Rough figures, taken from calculations and perturbed at random.

Approximate HSE06 hybrid DFT puts the E_bind for neutral pair from neutral constituents (isolated defects minus complex) for the B–N complex (B_{Mg}–N_{O}) in magnesium monoxide at about 5.48 eV.
The short answer is that the approximate r2SCAN with HSE06 band edges Schottky barrier to the conduction band for Ge(110) with a La3In overlayer (remark: this method failed its lab check) is 0.55 eV.
With the approximate HSE06 hybrid DFT functional, the (2+/+) CTL above the VBM for the In–La complex (In_{Hf}–La_{Hf}) in m-hafnium(IV) oxide (remark: the host may rearrange around In_Hf–La_Hf(+2); the host may rearrange around In_Hf–La_Hf(+1); a lower state of In_Hf–La_Hf(+1) may be missing) works out to 0.2 eV.
The entry for the In–vacancy pair moving on the W sublattice in wolfram records the approximate r2SCAN meta-GGA vacancy formation energy as about 3.96 eV.
In approximate r2SCAN+rVV10 with HSE06 band edges, the hole barrier from the bottom layer into the top layer associated with a vertical In2Se3-tet/PtTeS heterostructure of monolayers (remark: unreliable, as it has next to no gap; this method failed a lab check: barrier for holes) is about -0.75 eV.
Within approximate HSE06 + spin-orbit coupling, the E_seg relative to the bulk for B for Si in plane 4 (site 4, with 4 Si as neighbours) at a contact of amorphous Ti0.50Si0.50 on Si, sample 14 comes to about -0.6 eV.
For the In0.0625Al0.5625Ga0.375As/Si1−xGex (x = 0.90625) heterojunction, coherently strained to (110)-oriented Ge (remark: this method failed a lab check: barrier for electrons), the approximate HSE06 + spin-orbit coupling electron barrier from the first layer into the second layer is about -0.29 eV.
The table lists the approximate HSE06 hybrid DFT metastable (3+/2+) CTL below the CBM for the As–C complex (As_{Si}–C_{O}) in alpha-quartz silicon(IV) oxide (remark: As_Si–C_O can rearrange into a lower defect; the host may rearrange around As_Si–C_O(+2)) as 7.8 eV.
